Surrogate-model predictions for materials that may not exist:

[an ML model of a dielectric-dependent hybrid with spin–orbit coupling] junction between β-Al₀.₂₅In₀.₅Ga₁.₂₅O₃ and β-Ga₂O₃, strained to β-Al₀.₇₅Ga₁.₂₅O₃ (2̄01) (remark: this method failed a lab check): CBM of β-Ga₂O₃ relative to β-Al₀.₂₅In₀.₅Ga₁.₂₅O₃ = 0.13 eV
[ML-r2SCAN] AgCdAlTe₃ in Cc: mh* = 0.61 m_e
[ML-r2SCAN+U on a learned potential's paths] aluminium orthophosphate in C222₁, migration of the phosphorus vacancy, ion charge: 3, path: the easiest: migration energy ΔEm = 2.11 eV
[ML-r2SCAN+rVV10] a-Te₀.₃Sb₀.₂₇Ge₀.₂₂Si₀.₂₁ (remark: a learned potential made the glass): elastic modulus (E) = 35.6 GPa
[an ML model of a dielectric-dependent hybrid with spin–orbit coupling] Y0.5Bi0.5Al0.25In0.75O3/BaTiO3 on CaTiO3(001) (remark: this method failed a lab check): CBM of BaTiO₃ relative to Y₀.₅Bi₀.₅Al₀.₂₅In₀.₇₅O₃ = -1.68 eV
[ML-r2SCAN] Nd₃MoO₇ in Amm2: bulk modulus K = 134 GPa
[ML-r2SCAN+rVV10] Y₅Mg₂Ag₄Pt in P2₁/m: estimated band gap = 0.00 eV
[ML-r2SCAN] FeNiGe₄ in I4/mcm, (001) surface: workfunction = 4.49 eV